Machine-learning estimates for real and hypothetical materials

## C12H7Cl3O [P-1, #2]
ML-r2SCAN+rVV10 results
average speed of sound: 1.90 km/s

## intermetallic Au5Zn4Al [P4/mmm, #123]
ML-r2SCAN results
average speed of sound: 1.48 km/s

## intermetallic MgAu5Ga [P4/mmm, #123]
ML-r2SCAN results
average speed of sound: 1.43 km/s

## intermetallic Ca3La2Pd2 [C2/m, #12]
ML-r2SCAN results
average speed of sound: 2.02 km/s

## BaCaMnSn2O8 [P1]
ML-r2SCAN+U results
average speed of sound: 4.16 km/s

## YMgHf2 [P4mm]
ML-r2SCAN results
average speed of sound: 2.39 km/s

## Ca3CdSn8Hg3As8 [P31m, #157]
ML-r2SCAN+rVV10 results
average speed of sound: 2.00 km/s

## zinc beryllium aluminum oxide (Zn3BeAl8O16) [P-4m2, #115]
ML-r2SCAN results
average speed of sound: 5.67 km/s